Task: estimate the ML-r²SCAN+rVV10 result for orthorhombic lanthanum lutetium oxide (001) deposited on orthorhombic RbO (011) (remark: this method failed a lab check).
Answer: work of separation 0.48 J/m^2

Task: estimate the ML-DFT (r2SCAN) result for La₃BO₆ in R-3, #148.
Answer: high-frequency dielectric constant ε_∞ 3.84

Q: What does ML-r²SCAN+rVV10 give for a stack of two UTlI monolayers (remark: this method failed a lab check)?
A: The work of separation is 0.283 J/m^2.

Task: estimate the ML-r²SCAN with HSE06 band edges result for Bi-site Pb (Pb_Bi) in Bi₅O₇(NO₃) in P2₁/c, #14 (remark: further charges may be stable).
Answer: acceptor ionization energy (0/−1) 1.08 eV